GaAs/In0.0625Al0.4375Ga0.5As0.375P0.625 heterojunction, coherently strained to (110)-oriented Ge by ML-HSE06 with spin–orbit coupling (remark: this method failed a lab check) => valence band lineup (GaAs measured from In0.0625Al0.4375Ga0.5As0.375P0.625) 0.46 eV
Ga0.25In0.75As/Zn0.4375Cd0.125Mg0.4375Se heterojunction, coherently strained to (001)-oriented InAs by ML-HSE06 with spin–orbit coupling (remark: this method failed a lab check) => valence band lineup (In0.75Ga0.25As measured from Zn0.4375Cd0.125Mg0.4375Se) 1.06 eV
Ga0.875In0.125As/Ga0.625Al0.375As heterojunction, coherently strained to (001)-oriented Ge by ML-HSE06 with spin–orbit coupling (remark: this method failed a lab check) => valence band lineup (In0.125Ga0.875As measured from Al0.375Ga0.625As) 0.24 eV
In0.75Al0.1875Ga0.0625As0.625Sb0.375/Ga0.8125Al0.1875Sb heterojunction, coherently strained to (001)-oriented GaSb by ML-HSE06 with spin–orbit coupling (remark: this method failed a lab check) => valence band lineup (In0.75Al0.1875Ga0.0625As0.625Sb0.375 measured from Al0.1875Ga0.8125Sb) -0.27 eV
In0.875Ga0.125As0.4375P0.5625/Zn0.1875Mg0.8125Se on InP(001) by ML-HSE06 with spin–orbit coupling (remark: this method failed a lab check) => valence band lineup (In0.875Ga0.125As0.4375P0.5625 measured from Zn0.1875Mg0.8125Se) 1.39 eV
Ga0.3125In0.6875P/Al0.9375Ga0.0625As0.6875Sb0.3125 heterojunction, coherently strained to (001)-oriented In0.25Al0.75As by ML-HSE06 with spin–orbit coupling (remark: this method failed a lab check) => valence band lineup (In0.6875Ga0.3125P measured from Al0.9375Ga0.0625As0.6875Sb0.3125) -0.40 eV
In0.625Ga0.375As0.5625P0.4375/Ga0.375In0.625As heterojunction, coherently strained to (001)-oriented Al0.75Ga0.25As by ML-HSE06 with spin–orbit coupling (remark: this method failed a lab check) => valence band lineup (In0.625Ga0.375As0.5625P0.4375 measured from In0.625Ga0.375As) -0.25 eV
In0.125Al0.6875Ga0.1875N/GaN heterojunction, coherently strained to (0001)-oriented AlN by ML-HSE06 with spin–orbit coupling (remark: this method failed a lab check) => valence band lineup (In0.125Al0.6875Ga0.1875N measured from GaN) -0.36 eV
Al0.875Ga0.125As0.625Sb0.375/In0.125Al0.5Ga0.375As0.25Sb0.75 heterojunction, coherently strained to (001)-oriented In0.81Al0.19As by ML-HSE06 with spin–orbit coupling (remark: this method failed a lab check) => valence band lineup (Al0.875Ga0.125As0.625Sb0.375 measured from In0.125Al0.5Ga0.375As0.25Sb0.75) -0.35 eV
GaSb0.5As0.5/Al0.3125Ga0.6875As0.9375Sb0.0625 heterojunction, coherently strained to (110)-oriented Ge0.875Sn0.125 by ML-HSE06 with spin–orbit coupling (remark: this method failed a lab check) => valence band lineup (GaAs0.5Sb0.5 measured from Al0.3125Ga0.6875As0.9375Sb0.0625) 0.58 eV
Al0.25Ga0.75As/In0.75Ga0.25As0.1875P0.8125 on Ge(001) by ML-HSE06 with spin–orbit coupling (remark: this method failed a lab check) => valence band lineup (Al0.25Ga0.75As measured from In0.75Ga0.25As0.1875P0.8125) 0.11 eV
GaAs/Al0.1875In0.8125As heterojunction, coherently strained to (110)-oriented InAs by ML-HSE06 with spin–orbit coupling (remark: this method failed a lab check) => valence band lineup (GaAs measured from In0.8125Al0.1875As) 0.34 eV
In0.75Al0.1875Ga0.0625As0.75Sb0.25/InAs on AlAs0.375Sb0.625(001) by ML-HSE06 with spin–orbit coupling (remark: this method failed a lab check) => valence band lineup (In0.75Al0.1875Ga0.0625As0.75Sb0.25 measured from InAs) 0.17 eV
Al0.9375In0.0625Sb/AlSb heterojunction, coherently strained to (001)-oriented In0.25Ga0.75Sb by ML-HSE06 with spin–orbit coupling (remark: this method failed a lab check) => valence band lineup (In0.0625Al0.9375Sb measured from AlSb) 0.02 eV
In0.9375Ga0.0625As0.9375Sb0.0625/In0.25Al0.75P on InAs(001) by ML-HSE06 with spin–orbit coupling (remark: this method failed a lab check) => valence band lineup (In0.9375Ga0.0625As0.9375Sb0.0625 measured from In0.25Al0.75P) 0.39 eV
GaAs/Al0.0625Ga0.9375As0.5625Sb0.4375 heterojunction, coherently strained to (110)-oriented Hg0.5625Zn0.4375S0.5Se0.5 by ML-HSE06 with spin–orbit coupling (remark: this method failed a lab check) => valence band lineup (GaAs measured from Al0.0625Ga0.9375As0.5625Sb0.4375) -0.27 eV
GaAs/In0.375Al0.5Ga0.125As0.5Sb0.5 heterojunction, coherently strained to (001)-oriented In0.75Al0.25As by ML-HSE06 with spin–orbit coupling (remark: this method failed a lab check) => valence band lineup (GaAs measured from In0.375Al0.5Ga0.125As0.5Sb0.5) 0.05 eV
GaAs0.625P0.375/Al0.5625Ga0.4375As on GaP(001) by ML-HSE06 with spin–orbit coupling (remark: this method failed a lab check) => valence band lineup (GaAs0.625P0.375 measured from Al0.5625Ga0.4375As) 0.11 eV
In0.4375Al0.375Ga0.1875As/Al0.375In0.625As heterojunction, coherently strained to (001)-oriented GaAs by ML-HSE06 with spin–orbit coupling (remark: this method failed a lab check) => valence band lineup (In0.4375Al0.375Ga0.1875As measured from In0.625Al0.375As) -0.07 eV
Cd0.9375Zn0.0625Se/Cd0.8125Mg0.1875Se0.125Te0.875 heterojunction, coherently strained to (001)-oriented MgTe by ML-HSE06 with spin–orbit coupling (remark: this method failed a lab check) => valence band lineup (Zn0.0625Cd0.9375Se measured from Cd0.8125Mg0.1875Se0.125Te0.875) -0.34 eV
In0.4375Al0.5625As0.875P0.125/Ga0.75Al0.25As heterojunction, coherently strained to (001)-oriented GaAs by ML-HSE06 with spin–orbit coupling (remark: this method failed a lab check) => valence band lineup (In0.4375Al0.5625As0.875P0.125 measured from Al0.25Ga0.75As) -0.09 eV
Al0.4375Ga0.5625As0.625P0.375/In0.375Ga0.625As on GaAs(001) by ML-HSE06 with spin–orbit coupling (remark: this method failed a lab check) => valence band lineup (Al0.4375Ga0.5625As0.625P0.375 measured from In0.375Ga0.625As) -0.51 eV
InAs0.5Sb0.5/In0.3125Ga0.6875Sb on InP(001) by ML-HSE06 with spin–orbit coupling (remark: this method failed a lab check) => valence band lineup (InAs0.5Sb0.5 measured from In0.3125Ga0.6875Sb) -0.26 eV
GaP0.5As0.5/AlP heterojunction, coherently strained to (001)-oriented Zn0.6875Cd0.3125Se by ML-HSE06 with spin–orbit coupling (remark: this method failed a lab check) => valence band lineup (GaAs0.5P0.5 measured from AlP) 0.74 eV